Values estimated by a neural network

At the ML-r²SCAN level, Li2BeO2 (Pmma) (calculated at 300 K) shows a median mean free path of heat-carrying phonons of 28.5 nm. According to ML-r²SCAN, CaGaIO6 (P-31c) has a mh (∥ ab) of 10.3 m₀. At the ML-r²SCAN level, RuZnB (R-3m) shows an interband imaginary permittivity ε″ at 2 eV of 16.2. According to ML-r²SCAN, Cs5Ga3Cu2Te8 (P-1) has a binding energy of the electron polaron of 31 meV. At the ML-r²SCAN+rVV10 level, Fe3Al(110) grown on Mo3Te4(11-20) shows a contact potential difference Φ(Fe3Al) − Φ(Mo3Te4) of -0.33 eV. According to ML-r²SCAN+rVV10 shifted to the HSE06 gap, Rb2K3FrBr6 (C2/m) has a refractive index at 589 nm of 1.64. At the ML-r²SCAN level, MgRuIrIn (Pmmm) shows an imaginary dielectric function ε2(633 nm) of 13.9. At the ML-r²SCAN level, B2CrO6 (C2/c) (calculated at 300 K) shows a κL of 4.0 W/m·K.